# Learned estimates of DFT results for possibly hypothetical materials (not simulated directly)

orthorhombic NCo14Cu (No. 65) by ML-r²SCAN → magnetization 1.71 T
tetragonal Y2AgGa2 intermetallic (No. 127) by ML-r²SCAN → stiffness coefficient c12 51 GPa
tetragonal Cd3BeSe4 (cadmium beryllium selenide) (No. 121) by ML-r2SCAN+rVV10 and r2SCAN → IR intensity of the most intense mode 804 km/mol
hexagonal VTa3S8 (vanadium tantalum sulfide) (No. 186) by ML-r²SCAN → resistivity × MFP, worst axis 262 ×10⁻¹⁶ Ω m²
tetragonal ordered Ba0.25Ca0.75HfO3 (No. 107) by ML-r2SCAN + spin-orbit coupling → r²SCAN bandgap including SOC 4.4 eV
tetragonal Ge9S2 (No. 141) by ML-r²SCAN → mean atomic volume 23 Å³ per atom
rhombohedral Sc8CO3N3 (No. 166) by ML-r²SCAN → unscreened free-carrier plasma energy ħω_p 3.7 eV
orthorhombic Sc3PtZn2 intermetallic (No. 65) by ML-r²SCAN → lowest free-carrier plasma energy 3.6 eV